Machine-learning estimates, not calculations

| compound | theory | remark | work of separation [J/m²] |
|---|---|---|---|
| Pm-3m PdCu3(100) on P21/m HfS3(001) | ML-estimated r²SCAN+rVV10 | this method failed a lab check: work of separation | 1.45 |
| P-3m1 Ag2F(10-10) on Pm-3m ScF3(100) | ML-estimated r²SCAN+rVV10 | this method failed a lab check: work of separation | 1.11 |